# Properties predicted by machine learning for real and hypothetical materials (not simulated directly)

Q: What does ML-HSE06 give for Be2K2O9Si3 [Cm, No. 8]?
A: The estimated bandgap energy is 6.67 eV.

Q: What does ML-HSE06 give for CaCuO10Zr4 [P1, No. 1]?
A: The estimated bandgap energy is 3.61 eV.

Q: What does ML-HSE06 give for AlCoGaO4 [P4122, No. 91]?
A: The estimated bandgap energy is 4.01 eV.

Task: estimate the ML-HSE06 result for CaPd2Si2 [I4/mmm, No. 139].
Answer: estimated bandgap energy 0.00 eV

Q: What does ML-HSE06 give for Ca2Li2O14SrY6 [P21, No. 4]?
A: The estimated bandgap energy is 4.89 eV.

Q: What does ML-HSE06 give for BaO9Te4 [C2/c, No. 15]?
A: The estimated bandgap energy is 4.40 eV.

Task: estimate the ML-HSE06 result for Cs2H9Mg3Rb [R-3m, No. 166].
Answer: estimated bandgap energy 3.83 eV

Task: estimate the ML-HSE06 result for AgBr8Mn2Rb3 [P-3m1, No. 164].
Answer: estimated bandgap energy 3.98 eV

Task: estimate the ML-DD-r2SCANH with spin-orbit coupling result for SSb2Se2 [Pnma, No. 62].
Answer: estimated bandgap energy 1.14 eV

Task: estimate the ML-HSE06 result for Sr2YbH6 [R-3m].
Answer: estimated bandgap energy 1.29 eV

Q: What does ML-HSE06 give for SnGe2Te4 [P4]?
A: The estimated bandgap energy is 0.00 eV.

Task: estimate the ML-HSE06 result for Ge2Hf2Ru [P4/mbm, No. 127].
Answer: estimated bandgap energy 0.00 eV

Task: estimate the ML-HSE06 result for BF3Ni2O3 [R32, No. 155].
Answer: estimated bandgap energy 1.49 eV

Q: What does ML-HSE06 give for K2ZnGeS4 [I-4]?
A: The estimated bandgap energy is 3.73 eV.

Task: estimate the ML-HSE06 result for K2NaMnF6 [I4/mmm].
Answer: estimated bandgap energy 3.52 eV

Task: estimate the ML-HSE06 result for BrNa4O12V3Zn3 [R3c, No. 161].
Answer: estimated bandgap energy 4.96 eV